| Formula | Space group | System | Functional | Result |
|---|---|---|---|---|
| indium fluoride InF3 | R-3c | temperature: 300 K | ML-r2SCAN | lattice thermal conductivity in 100 nm grains 3.8 W/(m K) |
| KSbCr2O8 | P-1 | - | ML-r²SCAN+U | distance to the next conduction band of its spin 0.1 eV |
| V3Pb5O12Br | P-3m1 | - | ML-r2SCAN | electron mass (in the ab plane) 3 m_e |
| rhodium platinum germanide RhPt2Ge3 | Pmma | - | ML-r2SCAN | reflectance (550 nm) 51 % |